{"formula": "intermetallic Nd2HfRu3", "sg": "P4/mmm", "xc": "ML-DFT (r2SCAN)", "resistivity ρ at 300 K [uOhm cm]": 7.8}